{"formula": "triclinic Ca8SiSnTe4", "sg": "P1", "case": "calculated at 300 K", "xc": "ML-r2SCAN meta-GGA", "κ_lat without phonon-isotope scattering [W/m·K]": 1.12}
{"formula": "triclinic ZnCaSi3O8", "sg": "P-1", "case": "Ca/Zn site exchange, charge: 0", "xc": "ML-r2SCAN meta-GGA", "energy cost of swapping two nearby atoms [eV]": 1.64}